# Learned estimates of DFT results for real and hypothetical materials (not first-principles results)

crystal, theory, remark, effective workfunction Φ_eff [eV]
LuMo on amorphous ZrO2 with 4.5 O/nm² between them, ML-r²SCAN, a learned potential made the glass; this method failed a lab check, 3.50
crystalline Zr3NbN4 on top of a-HfSiO4, ML-r²SCAN, a learned potential made the glass; this method failed a lab check, 3.71
Mo3Tc on top of a-Al2O3, ML-r²SCAN, a learned potential made the glass; this method failed a lab check, 4.01
"crystalline W3Nb on top of a-ZrO2, with 7 interfacial O atoms per nm²", ML-r²SCAN, a learned potential made the glass; this method failed a lab check, 4.14
Mg3Co on top of a-HfSiO4, ML-r²SCAN, a learned potential made the glass; this method failed a lab check, 3.67
"crystalline MoIrN2 on top of a-HfO2, with 7 interfacial O atoms per nm²", ML-r²SCAN, a learned potential made the glass; this method failed a lab check, 5.57
"crystalline YZrN2 on top of a-HfO2, with 7 interfacial O atoms per nm²", ML-r²SCAN, a learned potential made the glass; this method failed a lab check, 3.65
Sn3Zn on amorphous HfO2 with 4.5 O/nm² between them, ML-r²SCAN, a learned potential made the glass; this method failed a lab check, 4.59
CdPb on top of a-ZrO2, ML-r²SCAN, a learned potential made the glass; this method failed a lab check, 4.00
Ag on top of a-SiO2, ML-r²SCAN, a learned potential made the glass; this method failed a lab check, 3.95
largely disordered ScIr on amorphous Al2O3, ML-r²SCAN, a learned potential made the glass; this method failed a lab check, 3.72
largely disordered LuTi on top of a-Al2O3, ML-r²SCAN, a learned potential made the glass; this method failed a lab check, 3.29
HfSn on top of a-HfSiO4, ML-r²SCAN, a learned potential made the glass; this method failed a lab check, 4.17
"crystalline Pt3ZrC4 on top of a-Al2O3, with 7 interfacial O atoms per nm²", ML-r²SCAN, a learned potential made the glass; this method failed a lab check, 4.90
"crystalline AlN on top of a-HfO2, with 7 interfacial O atoms per nm²", ML-r²SCAN, a learned potential made the glass; this method failed a lab check, 4.28
crystalline Hf3TaN4 on top of a-HfO2, ML-r²SCAN, a learned potential made the glass; this method failed a lab check, 4.36
"Ag3Ti on top of a-ZrO2, with 2 interfacial O atoms per nm²", ML-r²SCAN, a learned potential made the glass; this method failed a lab check, 3.96
crystalline Ni3Al on top of a-Al2O3, ML-r²SCAN, a learned potential made the glass; this method failed a lab check, 4.62
PtRe on amorphous ZrO2, ML-r²SCAN, a learned potential made the glass; this method failed a lab check, 4.63
TiZr3 on top of a-Al2O3, ML-r²SCAN, a learned potential made the glass; this method failed a lab check, 3.70
"largely disordered LuCu on top of a-Al2O3, with 4.5 interfacial O atoms per nm²", ML-r²SCAN, a learned potential made the glass; this method failed a lab check, 3.35
Pt3Ir on amorphous HfO2, ML-r²SCAN, a learned potential made the glass; this method failed a lab check, 5.05
MoTc on top of a-HfSiO4, ML-r²SCAN, a learned potential made the glass; this method failed a lab check, 4.20
"crystalline IrRu on top of a-Al2O3, with 7 interfacial O atoms per nm²", ML-r²SCAN, a learned potential made the glass; this method failed a lab check, 6.33
crystalline Ba3ZrHf4 on amorphous ZrO2, ML-r²SCAN, a learned potential made the glass; this method failed a lab check, 3.51
Pd3Co on top of a-HfO2, ML-r²SCAN, a learned potential made the glass; this method failed a lab check, 4.79
crystalline Fe3ZrC4 on top of a-HfO2, ML-r²SCAN, a learned potential made the glass; this method failed a lab check, 4.11
"crystalline Mo3Ru on top of a-ZrO2, with 7 interfacial O atoms per nm²", ML-r²SCAN, a learned potential made the glass; this method failed a lab check, 4.55
Zr3Lu on amorphous ZrO2, ML-r²SCAN, a learned potential made the glass; this method failed a lab check, 3.65
crystalline TiZrN2 on top of a-SiO2, ML-r²SCAN, a learned potential made the glass; this method failed a lab check, 3.27
"crystalline Hf on top of a-HfSiO4, with 2 interfacial O atoms per nm²", ML-r²SCAN, a learned potential made the glass; this method failed a lab check, 3.85
Y3Sc on top of a-HfO2, ML-r²SCAN, a learned potential made the glass; this method failed a lab check, 3.32